Surrogate-model predictions

When a nearest-neighbor Si(O)–Li(i) pair in monoclinic hafnium oxide is calculated with ML-estimated DFT-HSE06, the binding energy (positive if they attract) (between neutral defects) is 2.75 eV.

When a nearest-neighbor P(N)–Sn(Ga) pair in wurtzite gallium nitride (P63mc, #186) is calculated with estimated DFT-HSE06, the binding energy (positive if they attract) (P_N(0) + Sn_Ga(+1) → P_N–Sn_Ga(+1)) is -0.06 eV.